Calculated results with some random noise added

| formula | symmetry | case | method | remark | result |
|---|---|---|---|---|---|
| wurtzite GaN | P63mc | calcium atom occupying a gallium site next to substitutional phosphorus on the nitrogen sublattice | approximate HSE06 | Ca_Ga–P_N can rearrange into a lower defect | Fermi-level-dependent binding energy at the conduction band's bottom -0.61 eV |
| α-Al2O3 | - | complex of a F_O substitution and substitutional germanium on the aluminum sublattice | approximate HSE06 | some electrons of F_O–Ge_Al(-4) may be the host's own; some electrons of Ge_Al(-3) may be the host's own | binding energy evaluated at the conduction band's bottom 2.43 eV |
| wurtzite AlN | - | O-on-N substitution in the first coordination shell of B substituting for Al | approximate HSE06 | - | binding energy (attraction positive) for B_Al(0) + O_N(0) → B_Al–O_N(0) 1.28 eV |
| HfO2 | Pca21 | Si_Hf-Y_Hf pair | approximate HSE06 | the host may rearrange around Si_Hf–Y_Hf(+1) | defect-pair binding energy for Si_Hf(+1) + Y_Hf(0) → Si_Hf–Y_Hf(+1) 0.27 eV |
| HfZrO4 | Pc | La substituting for Hf paired with the Ta-on-Hf substitution at nearest-neighbour distance, an ordered alloy | approximate HSE06 | the host may rearrange around La_Hf–Ta_Hf(+2); the host may rearrange around La_Hf(+2) | binding energy at E_F = the host's own trapped hole's level -0.09 eV |
| diamond cubic Si | Fd-3m | Ge on Si's site next to Sn on Si's site | approximate HSE06 | - | pair binding energy (Ge_Si(0) + Sn_Si(0) → Ge_Si–Sn_Si(0)) -0.49 eV |
| 3C-SiC | - | Al_Si-O_C complex | approximate HSE06 | Al_Si(0) may not be converged | binding energy with pair and constituents neutral 3.35 eV |
| monoclinic ZrO2 | P21/c | complex of one F atom in place of a host O atom and a vacancy left by a missing Zr atom at nearest-neighbour separation | approximate HSE06 | the host may rearrange around F_O–v_Zr(+1); F_O–v_Zr can rearrange into a lower defect; the host may rearrange around v_Zr(0); v_Zr can rearrange into a lower defect | charge-conserving binding energy for F_O(+1) + v_Zr(0) → F_O–v_Zr(+1) 0.25 eV |
| wurtzite ZnO | - | Mg_Zn-Zn_i complex | approximate HSE06 | Mg_Zn–Zn_i(+2) has rearranged away from the named sites | association energy for Mg_Zn(0) + Zn_i(+2) → Mg_Zn–Zn_i(+2) 0.27 eV |
| Ge-I | - | complex of Al at a Ge site and a Li_i interstitial | approximate HSE06 | - | energy gain upon Al_Ge(-1) + Li_i(+1) → Al_Ge–Li_i(0) 0.44 eV |